Estimates, from a fitted model

# ML-estimated coefficient of thermal conductivity [W/(m K)]; ML-estimated highest phonon frequency [cm⁻¹]; ML-estimated formation enthalpy [eV/atom]; ML-estimated atomic volume [Å³]; ML-estimated point of fusion [K]
ZrCo2SnO6: 4.69, 702, -2.21, 11.26, 2000
KSb0.96Bi0.04Se2 (#225): 0.74, 216, -0.72, 30.9, 890
CsSbO3: 2.54, 743, -1.84, 18.60, 1400
Ba5Zr4S13 (#139): 1.04, 406, -2.10, 25.8, 1800
LiY0.3Lu0.7F4: 3.88, 502, -4.03, 11.70, 1100
Rb2Cd0.6Hg5.4S7: 0.53, 333, -0.56, 26.6, 960
CdSnAs2P4: 2.09, 405, -0.10, 21.9, 920
CuBiOCl2: 0.79, 551, -1.02, 18.91, 840